Surrogate-model predictions

estimated DFT-HSE06 gives the C_O–Crᵢ center in monoclinic hafnium dioxide a binding energy (positive if they attract) (between neutral defects) of 3.36 eV.

estimated DFT-HSE06 gives Ag on Si's site next to interstitial O in 4H-SiC (P63mc) a binding energy (positive if they attract) (between neutral defects) of 1.13 eV.

surrogate DFT-HSE06 predicts that the Se_O–Feᵢ center in monoclinic zirconium oxide (#14) has a binding energy (positive if they attract) (Se_O(0) + Fe_i(+1) → Se_O–Fe_i(+1)) of 0.3 eV.

ML-DFT-HSE06 predicts that the Ag_Si–As_Si center in diamond cubic elemental silicon has a binding energy (positive if they attract) (Ag_Si(0) + As_Si(+1) → Ag_Si–As_Si(+1)) of 0.59 eV.